Machine-learning estimates for known or invented materials (not calculations):

| formula | space group | system | theory | remark | result |
|---|---|---|---|---|---|
| Y4GeO8 | Pnma, no. 62 | antimony incorporated on the oxygen sublattice (Sb_O), under the most favorable growth conditions for the defect | ML-r2SCAN with HSE06 band edges | further charges may be stable | formation energy with the Fermi level at midgap 4.53 eV |
| La5AuSe8 | I-4, no. 82 | - | ML-HSE06 | - | high-frequency dielectric constant ε∞ 8.5 |
| Sr3Bi12Pd24Au | C2/m | Au and Bi on each other's sites, charge: 0 | ML-r2SCAN | - | energy required to interchange two atoms on nearby lattice sites 0.44 eV |
| SrSmInS4 | Pnma, no. 62 | (101) surface, from the bulk band edges | ML-HSE06 | 4f levels left out | ionization potential (IP) 6.39 eV |
| Au12Rh7Al2 | P-3, no. 147 | (0001) surface | an ML model of the study of adsorption in HSE06 (starting from r2SCAN's structures) | - | HSE06 adsorption energy of CO -0.64 eV |
| CaxPb1−xHfO3 (x = 0.5)/SrxPb1−xSnO3 (x = 0.5) on a (001) BaSnO3 substrate | - | - | an ML model of a dielectric-dependent hybrid + spin-orbit coupling | this method failed a lab check | valence band discontinuity ΔEv (positive if higher in Ca0.5Pb0.5HfO3) 0.58 eV |
| Tb4TaNbZn6Pd3 | P-3m1, no. 164 | - | ML-r2SCAN | - | bulk elastic modulus 100 GPa |
| bilayer InSe | - | - | ML-r2SCAN+rVV10 | this method failed a lab check | separation energy per unit area 0.240 J/m2 |
| AlF3 (10−10) (rhombohedral trifluoride type)/La (111) interface | - | - | ML-r2SCAN+rVV10 with HSE06 band edges | - | n-type SBH 2.56 eV |
| BaRaMg2Si4O12 | Pmc2_1, no. 26 | - | ML-r2SCAN | - | formation enthalpy -3.17 eV per atom |
| CoSn2 deposited on Si (110), with segregated Mg | - | - | ML-r2SCAN with HSE06 band edges | this method failed a lab check | n-type SBH 0.52 eV |
| C12H12CoN10O2 | Aea2, no. 41 | - | ML-HSE06 | - | predicted E_gap 3.60 eV |
| amorphous Ga26Si9Se37S28 | - | - | ML-r2SCAN+rVV10 | a learned potential made the glass | formation energy -0.54 eV per atom |
| film of cubic HfO2 (111) on PtCoO2 (0001), fit 3 | - | - | ML-r2SCAN+rVV10 | this method failed a lab check | work of separation per unit area 3.07 J/m2 |
| ordered Hg0.25Mg0.75Se | P-43m, no. 215 | nitrogen incorporated on the selenium sublattice (N_Se) | ML-r2SCAN with HSE06 band edges | further charges may be stable | trap level Et − Ev (0/-1) 0.63 eV |
| Sr3Ta2UAs6 | C2/m, no. 12 | - | ML-r2SCAN+rVV10 | - | predicted E_gap 0.00 eV |